Machine-learning estimates, not calculations

Calculations on P42/mnm ZnF2(100) on Fm-3m NaF(100) with ML-r2SCAN+rVV10 yield a separation work of 0.57 J m⁻².
With ML-r2SCAN+rVV10, we obtain for orthorhombic GeSe(100) covered by fcc Rh(100) (remark: this method failed a lab check: work of separation) a separation work of 2.75 J m⁻².
With ML-r2SCAN+rVV10, we obtain for P63/mmc Co(0001) on Pn-3m Cu2O(110) (remark: this method failed a lab check: work of separation) a separation work of 2.23 J m⁻².
Calculations on tetragonal InGaP₂(112) [zincblende (110)] covered by monoclinic Nb₂Se(100) with ML-r2SCAN+rVV10 (remark: this method failed a lab check: work of separation) yield a separation work of 1.26 J m⁻².